Estimates, from a fitted model

For each compound: ML-estimated band gap [electron volts]; ML-estimated formation energy [eV/at.]
ErBiMo2S9 (Pnma) 1.3 -0.77
Rb3.92K0.08Re6S13 0.8 -0.81
AsOI (P21/c) 2.6 -0.77
In1.97Sn0.03O3 3.5 -1.90
Li2CdGeSe4 2.2 -0.86
Ga0.83In0.17As0.134Sb0.866 0.57 -0.21
TlBrO4 4.1 -0.24
Yb2CuO4 2.4 -2.85